Machine-learning estimates, not calculations

surrogate DFT-HSE06 gives the potassium-arsenic pair (K_{i}–As_{Si}) in 4H-carborundum (remark: shallow levels aren't counted) an E(2+/0) - E_VBM of 2.79 eV. estimated DFT-HSE06 gives the tellurium-phosphorus pair (Te_{O}–P_{O}) in HfZrO4 (hafnium zirconate) (space group Pc, No. 7) (chemically ordered alloy) (remark: shallow levels aren't counted) an E(5+/3+) - E_VBM of 2.02 eV.